# Values estimated by a neural network for known or invented materials (not first-principles results)

La₃ZnSn (C2/m), neutral La vacancy, μ_La at the La-rich limit / ML-r2SCAN meta-GGA / defect formation energy 1.68 eV
CuO (P2₁/c), neutral O vacancy, μ_O at the O-rich limit / ML-r2SCAN meta-GGA / defect formation energy 2.58 eV
Ag₂FeAlO₄ (P3̄m1), neutral O vacancy, μ_O at the O-rich limit / ML-HSE06 hybrid DFT / defect formation energy 3.79 eV
Sb₂Te₂O₁₁ (P1̄), neutral O vacancy, μ_O at the O-rich limit / ML-r2SCAN meta-GGA / defect formation energy 2.12 eV
SrNi₄B (Imma), neutral Ni vacancy, μ_Ni at the Ni-rich limit / ML-r2SCAN meta-GGA / defect formation energy 1.01 eV
Pr₂AlAg (P4/mmm), neutral Al vacancy, μ_Al at the Al-rich limit / ML-r2SCAN meta-GGA / defect formation energy 1.48 eV
SnSi23O48 (Cmmm), neutral Si vacancy, Si-rich / ML-r2SCAN meta-GGA / defect formation energy 13.40 eV
BeAl₂Se₄ (I4̄), neutral Se vacancy, μ_Se at the Se-rich limit / ML-r2SCAN meta-GGA / defect formation energy 3.59 eV